crystal, symmetry, method, estimated band gap [eV]
CsHf₁₁Bi₃, P-3m1, ML-r²SCAN+rVV10, 0.0